Properties predicted by machine learning for known or invented materials (not calculations).

ML-r2SCAN meta-GGA run on cubic Sr2AlRhSe6 in Fm-3m finished: heat of formation = -1.13 eV/atom
ML-r2SCAN meta-GGA run on tetragonal LaRu4 in I4/mmm finished: heat of formation = 0.03 eV/atom
ML-r2SCAN meta-GGA run on CaPd2InSn in I4/mmm finished: heat of formation = -0.66 eV/atom
ML-r2SCAN meta-GGA run on tetragonal Zr2Pd9Cu in P4/mmm finished: heat of formation = -0.60 eV/atom
ML-r2SCAN meta-GGA run on triclinic Ba6In23 in P1 finished: heat of formation = -0.43 eV/atom
ML-HSE06+D3 run on orthorhombic terbium sesquiselenide in Pnma finished: heat of formation = -2.20 eV/atom
ML-r2SCAN+rVV10 run on rhombohedral UTi2Mn2ReO18 in R3m finished: heat of formation = -2.09 eV/atom
ML-r2SCAN+rVV10 run on monoclinic Rb4SnPbSe6 in Cc finished: heat of formation = -0.97 eV/atom
ML-r2SCAN+rVV10 run on triclinic C9H6Te2 in P-1 finished: heat of formation = 0.13 eV/atom
ML-r2SCAN meta-GGA run on tetragonal Fe2TiSi in P4/mmm finished: heat of formation = -0.42 eV/atom
ML-r2SCAN+rVV10 run on orthorhombic Ho2S2BrCl in Pmm2 finished: heat of formation = -2.41 eV/atom
ML-r2SCAN meta-GGA run on MgTiPtGa in F-43m finished: heat of formation = -0.62 eV/atom
ML-r2SCAN meta-GGA run on La2Sc4Se9 in Ia-3 finished: heat of formation = -2.04 eV/atom
ML-r2SCANh run on monoclinic NaCaLa3O6 in Cc finished: heat of formation = -3.29 eV/atom
ML-r2SCAN+rVV10 run on orthorhombic C4H2F2N2O3 in P212121 finished: heat of formation = -0.58 eV/atom
ML-r2SCAN meta-GGA run on monoclinic Y6P2SeS3 in C2/m finished: heat of formation = -2.16 eV/atom
ML-r2SCAN meta-GGA run on monoclinic S5Ir7 in Pm finished: heat of formation = -0.23 eV/atom
ML-r2SCAN meta-GGA run on FrSr5CdSe5 in Cmmm finished: heat of formation = -1.86 eV/atom
ML-r2SCAN meta-GGA run on rhombohedral Ba2RhPtGa6 in R-3m finished: heat of formation = -0.66 eV/atom
ML-r2SCAN meta-GGA run on orthorhombic Ca2Zn2PdPt2 in Cmmm finished: heat of formation = -0.78 eV/atom
ML-r2SCAN meta-GGA run on orthorhombic B4FeGa3O12 in Fmm2 finished: heat of formation = -2.29 eV/atom
ML-r2SCAN meta-GGA run on tetragonal HfPt9Sn2 in P4/mmm finished: heat of formation = -0.64 eV/atom
ML-r2SCAN meta-GGA run on hexagonal CaMoGe3 in P63/mmc finished: heat of formation = -0.31 eV/atom
ML-r2SCAN+rVV10 run on triclinic C14H24Cl2I4O10 in P-1 finished: heat of formation = -0.36 eV/atom